{"formula": "BaCd(SO4)2", "sg": "C2/m, no. 12", "xc": "ML-HSE06", "predicted VBM–CBM gap [eV]": 6.29}
{"formula": "Zr2MoO7", "sg": "Cmc21, no. 36", "xc": "ML-r²SCAN+rVV10", "predicted VBM–CBM gap [eV]": 2.48}
{"formula": "BaZn2WN4", "sg": "Pmn21, no. 31", "xc": "ML-r²SCAN", "remark": "without LO-TO splitting", "top zone-centre optical mode [1/cm]": 911}
{"formula": "magnesium metagermanate (MgGeO3)", "sg": "C2/c, no. 15", "case": "fluorine-on-oxygen substitution", "xc": "ML-HSE06", "remark": "further charges may be stable", "E(+/0) - E_VBM [eV]": 3.85}
{"formula": "zirconium(0001)/Ga-terminated 211 MAX-structured Ti2GaC(0001) interface", "xc": "ML-r²SCAN+rVV10", "remark": "this method failed a lab check", "work of separation [J m⁻²]": 3.74}
{"formula": "In0.9375Al0.0625As0.875Sb0.125/In0.1875Al0.8125As0.6875Sb0.3125 heterojunction on GaSb(001)", "xc": "ML-HSE06+SOC", "remark": "this method failed a lab check", "conduction band discontinuity ΔEc (positive if higher in the second layer) [eV]": 1.00}
{"formula": "bismuth antimonide (BiSb)", "sg": "Cmc21, no. 36", "xc": "ML-DD-RSH-CAM with spin-orbit coupling", "predicted VBM–CBM gap [eV]": 0.12}
{"formula": "HfCr2Si4", "sg": "I4/mmm, no. 139", "xc": "ML-r²SCAN", "ΔEf [eV/atom]": -0.27}
{"formula": "Zr2TaGe2 (221) surface", "sg": "P4/mbm, no. 127", "xc": "ML-r²SCAN", "vacuum work function [eV]": 4.05}
{"formula": "thulium pyrogermanate (Tm2Ge2O7)", "sg": "Fd-3m, no. 227", "case": "germanium-on-thulium antisite defect", "xc": "ML-HSE06", "remark": "further charges may be stable; 4f levels left out", "E(+/0) - E_VBM [eV]": 3.28}
{"formula": "AgIn8GaAl6O24", "sg": "P-6m2, no. 187", "xc": "ML-r²SCAN", "electronic part of the relative permittivity (εel)": 4.72}
{"formula": "β-Ga2O3/β-Al1.5In0.5O3 heterojunction on β-AlGaO3(−201)", "xc": "an ML model of a dielectric-dependent hybrid+SOC", "remark": "this method failed a lab check", "valence band discontinuity ΔEv (positive if higher in the first layer) [eV]": -0.01}
{"formula": "GeTi3O8", "sg": "R-3m, no. 166", "xc": "ML-r²SCAN+rVV10", "electron effective mass [m0]": 1.13}
{"formula": "Pnma Ni3B(010) on R-3m RbNdS2(0001)", "xc": "ML-r²SCAN+rVV10", "remark": "this method failed a lab check", "work of separation [J m⁻²]": 0.45}
{"formula": "amorphous Si79N14H7 at 2.297 g/cm³", "xc": "ML-r²SCAN+rVV10", "remark": "a learned potential made the glass", "elastic modulus (E) [GPa]": 115}
{"formula": "amorphous (La2O3)0.418(SiO2)0.582", "xc": "ML-HSE06", "remark": "a learned potential made the glass", "predicted bandgap with tail states [eV]": 5.55}